Estimated by a model fitted to DFT

| Formula | Space group | Case | Method | Result |
|---|---|---|---|---|
| β-Ga2O3 | - | Mo_Ga substitutional defect immediately neighbouring the Zn-on-Ga substitution | ML-predicted HSE06 | defect-pair binding energy for Mo_Ga(+3) + Zn_Ga(-1) → Mo_Ga–Zn_Ga(+2) 1.31 eV |
| zinc-blende ZnS | F-43m | Br_S-F_S pair | surrogate HSE06 | binding energy of the +2 complex -0.18 eV |
| InGaZnO4 | P2/m | W replacing a Ga atom beside Ca substituting for Ga, an ordered alloy | estimated HSE06 | binding energy with the Fermi level at the conduction band's bottom 0.43 eV |
| alpha-SnO | - | pair made of a tin vacancy and the vanadium interstitial | ML-hybrid DFT (HSE06) | pair binding energy (energy released on pairing) for n-type limit, E<sub>F</sub> = E<sub>c</sub> 2.96 eV |
| silicon | - | complex of O replacing a Si atom and interstitial Na | ML-estimated HSE06 | binding energy (positive if they attract) (Fermi level at mid-gap) 0.88 eV |
| wurtzite GaN | - | Mo at a site normally held by Ga immediately neighbouring one In atom in place of a host Ga atom | estimated HSE06 | binding energy (positive if they attract) (In_Ga(0) + Mo_Ga(0) → In_Ga–Mo_Ga(0)) 0.05 eV |
| zinc-blende SiC | - | nearest-neighbor pair of a V_C vacancy and substitutional Cl on the C sublattice | surrogate HSE06 | complex binding energy with E_F at mid-gap -0.03 eV |
| zinc-blende GaAs | - | W_Ga-Y_Ga pair | ML-predicted HSE06 | energy lowering upon pairing, W_Ga(+2) + Y_Ga(0) → W_Ga–Y_Ga(+2) 0.07 eV |
| zinc-blende GaSb | F-43m | B occupying one Ga site in the first coordination shell of one H atom in an interstitial position | estimated HSE06 | binding energy in the neutral charge state 0.65 eV |
| hafnon (HfO4Si) | - | pair made of a S atom occupying an O lattice site and interstitial vanadium | estimated hybrid DFT (HSE06) | pair binding energy (isolated defects minus complex) for S_{O}^{0} + vanadium_{i}^{+2} -> (S_{O}–vanadium_{i})^{+2} 0.44 eV |
| baddeleyite (ZrO2) | - | Hf on Zr's site next to W on Zr's site | surrogate HSE06 | binding energy (positive if they attract) (Fermi level at the conduction band's bottom) -0.02 eV |
| C | Fd-3m | complex of Li at an interstitial site and Mg occupying one C site at nearest-neighbour separation | ML-estimated HSE06 | reaction energy gain for Mg_C(0) + Li_i(+1) → Mg_C–Li_i(+1) 2.72 eV |